ML-r²SCAN+rVV10 gives the Cr(110)–W-terminated W₂B(001) interface (remark: this method failed a lab check) a Young's contact angle of 48 °. ML-r²SCAN with HSE06 band edges gives Ni replacing Mg in cubic MgHg₃Se₄ in P-43m (in the growth that favours it most) (remark: further charges may be stable) a formation energy in the +1 charge state with the Fermi level at the valence band maximum of 0.22 eV.